{"formula": "tetragonal CsLaV2O7", "sg": "P4/mmm", "xc": "ML-DFT-r2SCAN", "hole mass [m_e]": 3.16}
{"formula": "(110) orthorhombic CoScAlO4 surface", "sg": "Imma", "xc": "ML-DFT-r2SCAN", "surface energy [J/m²]": 1.29}
{"formula": "monoclinic AgScSe2", "sg": "C2/m", "xc": "ML-DFT-r2SCAN", "mean lattice thermal conductivity with one isotope of each element at 300 K by the Boltzmann equation in r2SCAN [W/(m K)]": 1.15}
{"formula": "I4/mmm NbPd3(112) on F-43m InP(110)", "xc": "ML-r²SCAN+rVV10 with HSE06 band edges", "remark": "this method failed a lab check", "electron barrier [eV]": 0.25}
{"formula": "tetragonal MgSn(SO4)3", "sg": "P4/mmm", "xc": "ML-r²SCAN+U and HSE06", "electronic permittivity": 2.42}
{"formula": "monoclinic Zn12Cu8Ag9Pt6", "sg": "P2", "xc": "ML-DFT-r2SCAN", "shear modulus [GPa]": 40.5}
{"formula": "YAu/CdS (000-1) interface", "xc": "ML-DFT-r2SCAN", "interface energy [J/m²]": -1.70}
{"formula": "amorphous Ti63Hf37 oxide", "xc": "ML-DFT-r2SCAN", "remark": "a learned potential made the glass", "static dielectric constant": 25.5}